Surrogate-model predictions for materials that may not exist (not calculations)

Crystal	Space group	Case	Functional	Remark	Result
Sr2TiSn8O20	I422	(332)-oriented surface	ML-r2SCAN meta-GGA	-	ionization energy 6.17 eV
melt-quenched amorphous SiLaAlOxNy (Si:La:Al = 61:34:5, O:N = 85:15)	-	-	ML-r²SCAN+rVV10	a learned potential made the glass	Young's modulus 87 GPa